Estimated by a model fitted to DFT

## α-GaN, N interstitial complexed with a Sc-on-Ga substitution
ML-predicted DFT-HSE06 results
remark: shallow levels aren't counted
Ec − ε(2+/+): 2.8 eV

## 3C-SiC (space group F-43m), Ga on C's site next to a vacancy of Si
ML-estimated DFT-HSE06 results
remark: shallow levels aren't counted
ε(2+/+) − Ev: 0.03 eV

## HfZrO4 (space group Pc), In on Hf's site next to interstitial Co, an ordered alloy
surrogate DFT-HSE06 results
remark: shallow levels aren't counted
ε(0/-) − Ev: 4.34 eV

## anatase TiO₂ (space group I4₁/amd, no. 141), Se-on-O substitution complexed with a F-on-O substitution
ML-DFT-HSE06 results
Eb (F_O• + Se_O•••• -> (F_O-Se_O)•••••, isolated defects minus complex): -0.19 eV

## CaF₂ (space group Fm-3m, no. 225), vacancy on the Ca sublattice complexed with a Nb-on-Ca substitution
ML-estimated DFT-HSE06 results
remark: shallow levels aren't counted
ε(0/-) − Ev: 5.02 eV

## cubic Y₂O₃, Hf-on-Y substitution complexed with a Cl-on-O substitution
ML-estimated DFT-HSE06 results
remark: shallow levels aren't counted
ε(4+/2+) − Ev: 0 eV

## diamond cubic Si (space group Fd-3m), Al on Si's site next to interstitial Mn
estimated DFT-HSE06 results
Eb (Al_Si′ + Mnᵢ•• -> (Al_Si-Mnᵢ)•, isolated defects minus complex): 1.2 eV

## In2O3 (space group Ia-3), C migration by the interstitial mechanism, bixbyite, charge +4
ML-estimated DFT-HSE06 results
migration barrier: 1.75 eV

## wurtzite AlN, K in an interstitial position complexed with an Y-on-Al substitution
ML-DFT-HSE06 results
Eb (Y_Al× + Kᵢ′ -> (Y_Al-Kᵢ)′, isolated defects minus complex): 0.59 eV

## ceria (CeO2) (space group Fm-3m), B on Ce's site next to interstitial Cr
estimated DFT-HSE06 results
remark: shallow levels aren't counted
Ec − ε(-/2-): 0.15 eV

## diamond-cubic Ge, Mn in an interstitial position complexed with H in an interstitial position
surrogate DFT-HSE06 results
Eb (Hᵢ• + Mnᵢ× -> (Hᵢ-Mnᵢ)•, isolated defects minus complex): 1.6 eV

## monoclinic ZrO2 (space group P21/c), In on Zr's site next to Y on Zr's site
ML-predicted DFT-HSE06 results
Eb (Fermi level at the conduction band minimum, isolated defects minus complex): -0.12 eV

## beta-Si₃N₄, La-on-Si substitution complexed with a Hf-on-Si substitution
ML-DFT-HSE06 results
Eb (Hf_Si× + La_Si• -> (Hf_Si-La_Si)•, isolated defects minus complex): 0.51 eV

## InP (space group F-43m), Au migration by the interstitial mechanism, zinc-blende, charge +1
surrogate DFT-r2SCAN results
migration barrier: 0.65 eV

## wurtzite ZnO (space group P6₃mc, no. 186), Cl in an interstitial position complexed with a Mo-on-Zn substitution
ML-estimated DFT-HSE06 results
remark: shallow levels aren't counted
ε(2+/+) − Ev: 2.04 eV

## C (space group Fd-3m), P on C's site next to interstitial Be
ML-DFT-HSE06 results
remark: shallow levels aren't counted
ε(-/2-) − Ev: 5.29 eV